Machine-learning estimates, not calculations

At the ML-estimated HSE06 level, Be on Si's site next to Ti on Si's site in β-Si3N4 in P63/m shows a binding energy (positive if they attract) (between neutral defects) of 0.4 eV.
At the ML-estimated HSE06 level, a defect pair of a Fe dopant on an Al site and a Si dopant on an Al site (FeAl–SiAl) in sapphire (Al2O3) shows a binding energy (positive if they attract) (between neutral defects) of 4.03 eV.
At the ML-HSE06 level, Lu on Zn's site next to N on O's site in wurtzite ZnO in P63mc shows a binding energy (positive if they attract) (Fermi level at mid-gap) of 0.55 eV.
According to ML-predicted HSE06, a defect pair of a B dopant on a C site and a N dopant on a Si site (BC–NSi) in 3C-SiC in F-43m has a binding energy (positive if they attract) (between neutral defects) of 3.31 eV.